ML-r2SCAN+SOC gives trigonal W18Se35S (P3m1) a valence spin splitting coefficient α of 0.1978 eV Å.